Compound & Method & Remark & Predicted Tauc gap [eV] \\
\hline
amorphous sodium-silicon-antimony-tellurium (20 at.% Na, 9 at.% Si, 40 at.% Sb and 31 at.% Te) & ML-r2SCAN with HSE06's shift & a learned potential made the glass; this method failed a lab check & 0.7 \\
amorphous Cu78In13Ti9 oxide & ML-r2SCAN with HSE06's shift & a learned potential made the glass; this method failed a lab check & 3.2 \\